Surrogate-model predictions

We ran ML-predicted r²SCAN+rVV10 on I4/mmm K2MgH4(001) on R-3m TlSbTe2(10-14) and found that its ideal work of separation (W_sep) is 0.3 J/m^2.

We ran ML-predicted r²SCAN+rVV10 on Pt(001) on CaTiO3(001) (orthorhombic perovskite structure) (remark: this method failed a lab check: a work of adhesion's change between two substrates) and found that its separation work is 1.29 J/m^2.

We ran ML-predicted r²SCAN+rVV10 on Pm-3m SrHg(100) on Pm-3m HoRh(110) and found that its ideal work of separation (W_sep) is 1.83 J/m^2.

When NbSe2 (0001) with a Ni3S2 (10-11) overlayer is calculated with ML-predicted r²SCAN+rVV10, the ideal work of separation (W_sep) is 0.63 J/m^2.